Approximate values: calculated results with some random noise added.

In this work, the segregation energy normalised per defect for a (10-14) grain boundary in Ru with Cl in hole 2 at the approximate r2SCAN level is about -3.5 eV.
Note on a Σ3(111) grain boundary in Ir with H at interstitial sites 2 and 3 (2-fold supercell): segregation energy normalised per defect with approximate r2SCAN is about -0.49 eV.
In the case of a Σ11(113) grain boundary in Cu with C in hole 1 and C for its roomy atom and S for its tight atom, in a 5-fold cell, the segregation energy normalised per defect from approximate r2SCAN (VASP, on a learned potential's structure, coarse mesh) is about -1.06 eV.
For a 2-fold supercell of the Σ5(210) molybdenum grain boundary with oxygen in interstice 1, sulfur in interstice 2 and the host atom at the spacious site removed, the segregation energy normalised per defect at the approximate r2SCAN (VASP, on a learned potential's structure, coarse mesh, cutoff ev: 450, semicore: True) level of theory is about -2.1 eV.
The segregation energy normalised per defect obtained with approximate r2SCAN (Ansatz, relaxing) for a Σ19(331) boundary in copper with silicon replacing the host atom at the tight site is about 0.1 eV.
For a (10-11) grain boundary in Ru with B in hole 1 and B in hole 3, we find the approximate LDA (Quantum ESPRESSO, on a learned potential's structure) segregation energy normalised per defect to be about -1.0 eV.
The segregation energy normalised per defect that approximate r2SCAN (VASP, on a learned potential's structure, cutoff ev: 450, mesh ang: 45, semicore: True) assigns to a Mo Σ3(111) grain boundary with a vacancy at the tight site is -3.01 eV.
For a Σ11(113) grain boundary in Cu with C in hole 1, in a 2-fold cell, the segregation energy normalised per defect expected from approximate r2SCAN (Ansatz, relaxing) is -0.7 eV.
Within the approximate r2SCAN (VASP, on a learned potential's structure, cutoff ev: 450, mesh ang: 32) approximation, the segregation energy normalised per defect for a 2-fold supercell of the Σ5(210) grain boundary in copper with sulfur replacing the host atom at the small-volume site takes the value about -1.06 eV.
System: the Cu Σ3(112) grain boundary with S substituted at the loose site; functional: approximate r2SCAN (VASP, on a learned potential's structure, cutoff ev: 450, grain ang: 15, mesh ang: 32, relaxed ang: 10); segregation energy normalised per defect: about -0.47 eV.
For reference, the approximate r2SCAN (VASP, on a learned potential's structure, cutoff ev: 450, mesh ang: 32, semicore: True) segregation energy normalised per defect for the Σ3(112) GB of Rh with S_i at site 1 and Cl_i at site 3 is -1.26 eV.
According to approximate r2SCAN (Ansatz, on a learned potential's structure, mesh ang: 32), the segregation energy normalised per defect for a Σ5 twist (100) grain boundary in Cu with its roomy atom taken out equals -0.53 eV.
For the Ru(21-30) GB with O_i at site 1, approximate r2SCAN (Ansatz, on a learned potential's structure, coarse mesh) gives the segregation energy normalised per defect as -1.9 eV.
The predicted segregation energy normalised per defect for a (20-21) grain boundary in ruthenium where S occupies void 1 and O occupies void 2, using approximate r2SCAN (Ansatz, relaxing), is -2.0 eV.
Result for a Σ7(123) grain boundary in Cu with S in hole 1, in a 2-fold cell, approximate r2SCAN level, segregation energy normalised per defect: about -1.0 eV.
Using approximate r2SCAN, we find that the segregation energy normalised per defect for a Σ5(310) grain boundary in W with Si in hole 1 and C in hole 3 is about -1.83 eV.
In this work, the segregation energy normalised per defect for a Σ5(310) grain boundary in Cu, second form, with C in hole 2 at the approximate r2SCAN level is -0.48 eV.
